Estimated by a model fitted to DFT

## rock-salt ThGe(100)/hexagonal Re(101̄0) junction
estimated r2SCAN+rVV10 results
work of separation: 3.8 J/m2

## cubic LaSn₃(110)/cubic ZrRu(110) junction
estimated r2SCAN+rVV10 results
work of separation: 3 J/m2

## ε-Cu₁₅Si₄(110)/cubic V₃Sb(110) junction
estimated r2SCAN+rVV10 results
work of separation: 4.6 J/m2

## trigonal Ti₃O(101̄0)/hexagonal AuSn(101̄0) junction
estimated r2SCAN+rVV10 results
work of separation: 2.8 J/m2

## tetragonal Nb₃B₂(110)/cubic LaZn(110) junction
estimated r2SCAN+rVV10 results
work of separation: 3.4 J/m2

## orthorhombic KCuO₂(110)/cubic ZrO₂(111) junction
estimated r2SCAN+rVV10 results
work of separation: 0.4 J/m2

## I4/mmm Mn2Au(110) on Im-3m Nb(100)
estimated r2SCAN+rVV10 results
work of separation: 3.2 J/m2

## orthorhombic Pd₃S(111)/hexagonal Sr(101̄1) junction
estimated r2SCAN+rVV10 results
work of separation: 2.6 J/m2